tetragonal BaPd₂GaCa (P4/nmm) by ML-r2SCAN -> formation energy per atom -0.7 eV atom⁻¹